Formula, Symmetry, Theory, Estimated electronic band gap [eV]
Ga₂Sr₂SiO₇, No. 4, ML-DD-RSH-CAM with spin-orbit coupling, 7.5
Mg₃Cu₂Si₄O₁₄, No. 15, ML-HSE06, 2.5
HSeO₃F, No. 19, ML-HSE06, 6.0
MgBaK₂Sb₂, No. 26, ML-HSE06, 1.3